Surrogate-model predictions

Compound; Functional; Work of separation [J/m²]
TiSi2 (111) [Fddd]/Ac (100) [Fm-3m]; surrogate r²SCAN+rVV10; 2.29
PdSi (011) [Pnma]/TaNi2 (112) [I4/mmm]; surrogate r²SCAN+rVV10; 4.05